Neural-network predictions for real and hypothetical materials (not first-principles results)

[ML-r2SCAN] (11-1)-oriented NaTl2NbO4 surface (C2/c): ionization potential (IP) = 5.08 eV
[ML-r2SCAN+rVV10] (11-23)-oriented ZnAl2S4 surface (R3): ionization potential (IP) = 6.35 eV
[ML-r2SCAN+U] (103)-oriented β-BaZn2P2 surface: ionization potential (IP) = 3.73 eV
[ML-r2SCAN] (10-11)-oriented Sr2LuSbO6 surface (R-3): ionization potential (IP) = 3.82 eV
[ML-PBEsol] Ti2ON2 (Cmc21), (110) surface: ionization potential (IP) = 6.01 eV
[ML-r2SCAN+rVV10] (100)-oriented FeAt2 surface (P213): ionization potential (IP) = 5.15 eV
[ML-r2SCAN] (0001)-oriented Zr9Sn3Se8O16 surface (P31m): ionization potential (IP) = 6.38 eV
[ML-r2SCAN] KLi2YCl6 (R3), (10-17) surface: ionization potential (IP) = 7.51 eV
[ML-r2SCAN+rVV10] (001)-oriented Ca(PF6)2 surface (P-4m2): ionization potential (IP) = 10.02 eV
[ML-r2SCAN+U] NbFe3NiO8 (P-42c), (001) surface: ionization potential (IP) = 6.11 eV
[ML-r2SCAN] (001)-oriented BaSrSeF2 surface (P4mm): ionization potential (IP) = 4.83 eV
[ML-r2SCAN] (110)-oriented Ti6Sn9Sb5F45 surface (Pbcm): ionization potential (IP) = 5.63 eV
[ML-r2SCAN] HBO2 (P212121), (011) surface: ionization potential (IP) = 8.26 eV
[ML-r2SCAN+rVV10] (001)-oriented Si3PCl surface (C2/m): ionization potential (IP) = 5.43 eV
[ML-r2SCAN] (11-3)-oriented Sr3UO6 surface (P21/c): ionization potential (IP) = 4.91 eV
[ML-r2SCAN] (-113)-oriented Cs4SnTe4 surface (P-1): ionization potential (IP) = 3.84 eV
[ML-r2SCAN+rVV10] (101)-oriented Ra2Ba2CuAsS3 surface (Pc): ionization potential (IP) = 2.89 eV
[ML-r2SCAN+rVV10] CsK3Ta3SnTe8 (P-1), (1-11) surface: ionization potential (IP) = 3.77 eV
[ML-r2SCAN+rVV10] (001)-oriented NaThPa2O3N3 surface (C2/m): ionization potential (IP) = 2.35 eV
[ML-r2SCAN] (100)-oriented CaBiReO6 surface (P21): ionization potential (IP) = 7.22 eV
[ML-r2SCAN] RbYGeS4 (P21), (100) surface: ionization potential (IP) = 4.90 eV
[ML-r2SCAN+rVV10] (102)-oriented RbBaNbO4 surface (P21/c): ionization potential (IP) = 5.06 eV
[ML-r2SCAN] (010)-oriented NaBe4P3 surface (Cmcm): ionization potential (IP) = 3.72 eV
[ML-r2SCAN] KTaO2(SeO4)·H2O (P21/c), (100) surface: ionization potential (IP) = 6.94 eV
[ML-r2SCAN+U] GdMnInO5 (Pbam), (201) surface: ionization potential (IP) = 5.78 eV
[ML-r2SCAN+rVV10] (111)-oriented C6H4Cl3CsN2O3 surface (P21/m): ionization potential (IP) = 5.74 eV
[ML-r2SCAN+rVV10] (001)-oriented Ba2BrI3 surface (P21/m): ionization potential (IP) = 6.19 eV
[ML-r2SCAN] InSbO4 (Cmmm), (010) surface: ionization potential (IP) = 7.73 eV
[ML-r2SCAN] (01-11)-oriented AcY2N3 surface (P-3m1): ionization potential (IP) = 2.69 eV
[ML-r2SCAN+rVV10] KSmMgTe3 (Cmcm), (010) surface (remark: 4f levels left out): ionization potential (IP) = 3.86 eV
[ML-r2SCAN+rVV10] (211)-oriented Be6In4Ga3Cu3S18 surface (P-1): ionization potential (IP) = 5.64 eV
[ML-r2SCAN+rVV10] (101)-oriented Ca4SeS3 surface (P4/mmm): ionization potential (IP) = 5.03 eV